CdSb4Sr2 in #115 by ML-r2SCAN+rVV10 → E_coh per atom 3.0 eV atom⁻¹
MnSn2MoIr2Os9 in P4/mmm by ML-r²SCAN → Debye-averaged speed of sound 3.3 km s⁻¹